These notes report only estimates from a machine-learned model of what the named methods would give, not calculations or measurements. Some random noise has been added.

In this work, the pair stabilization energy (energy saved by combining two neutral defects into a neutral complex) for a complex of Sc at a site normally held by Si and the Sc_Si substitutional defect at nearest-neighbour separation in silicon at the ML-predicted HSE06 level is 2.6 eV.
Within the ML-predicted HSE06 approximation, the defect-defect binding energy for the V_Te defect immediately neighbouring a single N interstitial in zinc-blende CdTe (remark: all defects neutral) takes the value 4.00 eV.
With ML-predicted HSE06, the pair binding energy (energy of the isolated neutral defects minus that of the neutral pair) for the W interstitial in the first coordination shell of the Br-on-S substitution in bulk 2H-MoS2 is -0.1 eV.
With ML-predicted HSE06, the pair binding energy for the Li-on-Si substitution immediately neighbouring an extra S atom between lattice sites in SiGe, ordered as zinc blende (the real alloy is random) (remark: all defects neutral) is 2.4 eV.
The value we adopt for the ML-predicted r2SCAN bulk-to-interface segregation energy of a single P atom replacing Ge at the junction of PdCu and Ge(001) (remark: an idealized interface) is -1.6 eV.
The ML-predicted HSE06 prediction for the attachment energy (one extra neutral interstitial joining a neutral cluster, positive if bound) of W at an interstitial site bound to a cluster of two P substituted next to a vacancy in germanium is about 3.47 eV.
The ML-predicted HSE06 number for the binding energy of the nearest-neighbour configuration of one P atom in place of a host Se atom and a single Cu adatom in monolayer MoSe2 (remark: all defects neutral) is 2.0 eV.
The short answer is that the ML-predicted r2SCAN film-substrate work of separation (including relaxation, with the impurity remaining on the surface where it is more stable) for the Al3Sc(111)/IrO2(100) (rutile structure) boundary decorated with 0.75 ML of H (remark: not checked against measurements) is 4.18 J/m².
In ML-predicted HSE06, the stepwise interstitial binding energy associated with an interstitial Fe atom bound to the vacancy-dopant cluster S4V in Si (remark: all defects neutral) is 1.2 eV.
As for the EuSi2/Si(110) interface with substitutional As on the Si site (remark: an idealized interface), the interfacial segregation energy with ML-predicted r2SCAN comes out at about -1.3 eV.
Evaluating the pair binding energy (energy of the isolated neutral defects minus that of the neutral pair) for a defect pair in SiGe (F-43m) with one Au atom in an interstitial position next to substitutional La on the Ge site with ML-predicted HSE06 gives 2.0 eV.
According to ML-predicted HSE06, the neutral-pair binding energy for the nearest-neighbour pair of the Fe_i defect and interstitial Cu in anatase TiO2 equals about 0.24 eV.
This section concerns Pb(111) bonded to NaCl(001) (rock salt structure) with 6.5e14 atoms/cm² of Mg in between (remark: not checked against measurements), whose relaxed separation work in ML-predicted r2SCAN is 0.19 J/m².
With the ML-predicted r2SCAN functional, the best-site segregation energy for Si on the Ge sublattice at the interface that Ge(001) forms with Mo3Ge (remark: an idealized interface) works out to -0.49 eV.
In this work, the segregation energy (negative when the best interface site is more stable than a site inside the semiconductor) for interstitial Ru where BaGe meets Si(001) (remark: an idealized interface) at the ML-predicted r2SCAN level is about -0.90 eV.
The binding energy (drop in energy from two distant neutral defects to one neutral pair) obtained with ML-predicted HSE06 for interstitial Zr and a single Pt atom replacing La side by side in hexagonal La2O3 is 4.6 eV.
System: a film of Al(111) on MoSi2(001) (molybdenum disilicide structure) with an amount of F equivalent to 3/4 ML at the interface (remark: this method has passed no lab check, and failed one on pairs that react); functional: ML-predicted r2SCAN+rVV10; separation energy per unit area (after relaxation, impurity kept on the side that minimizes the energy): 1.12 J/m².
The entry for interstitial Li with F substituting for C as its nearest neighbour in SiC (P63mc) records the ML-predicted HSE06 pairing energy (isolated neutral defects minus neutral pair, positive if bound) as about 1.7 eV.
